Surrogate-model predictions for known or invented materials (not calculations):

[ML-r2SCAN] Ba2La3N6Pa (C2/m): average electron effective mass = 0.42 m_0
[ML-r2SCAN+U] AgCr2Na2O8 (P2_1/c): average electron effective mass = 13.4 m_0
[ML-r2SCAN+rVV10] C28H28N2Te4 (P-1): average electron effective mass = 2.70 m_0
[ML-r2SCAN+rVV10] MgNa2SnTe4 (I-42m): average electron effective mass = 0.34 m_0
[ML-r2SCAN] SnTeO3 (R-3c): average electron effective mass = 0.75 m_0
[ML-r2SCAN+rVV10] K3S2TaTe2 (Fmm2): average electron effective mass = 0.99 m_0
[ML-r2SCAN] F5Li3Rb2 (Ibam): average electron effective mass = 0.60 m_0
[ML-r2SCAN] K(HF)(H2NpO4) (P21/c): average electron effective mass = 26.2 m_0
[ML-r2SCAN] LiNdO6Si2 (Pmc2_1): average electron effective mass = 0.58 m_0
[ML-r2SCAN+rVV10] Rb3GaSi2Sb2 (Cc): average electron effective mass = 0.68 m_0
[ML-r2SCAN+rVV10] SrMnSn2Te2S2 (R32): average electron effective mass = 0.63 m_0
[ML-r2SCAN] Ag4Ba3F13Y (Pnma): average electron effective mass = 0.62 m_0
[ML-r2SCAN] Cs2F5GdHNa (P3m1): average electron effective mass = 15.5 m_0
[ML-r2SCAN] As2Na3S6Sc (C2/m): average electron effective mass = 0.67 m_0
[ML-r2SCAN+rVV10] K3AcSc2Te6 (Pmmm): average electron effective mass = 0.78 m_0
[ML-HSE06 with spin-orbit coupling where it matters, over all directions] B3Ba6F3Sb8Si6 (Cmm2): average electron effective mass = 0.34 m_0
[ML-HSE06 with spin-orbit coupling where it matters, over all directions] NNaO3 (R-3c): average electron effective mass = 2.47 m_0
[ML-r2SCAN] HgZnS2 (I-42d): average electron effective mass = 0.123 m_0
[ML-r2SCAN+rVV10] Cl2F2Ge (C2/c): average electron effective mass = 0.78 m_0
[ML-r2SCAN+U] NbO4P (Cmmm): average electron effective mass = 0.76 m_0
[ML-r2SCAN] F7Rb3Ru (P4/mbm): average electron effective mass = 31 m_0
[ML-r2SCAN] NbO7TaTi (Pnma): average electron effective mass = 0.94 m_0
[ML-r2SCAN] Bi2O4Zn (Ccce): average electron effective mass = 0.50 m_0
[ML-r2SCAN+rVV10] C2H12Cl2N8O10Ba (P-1): average electron effective mass = 1.88 m_0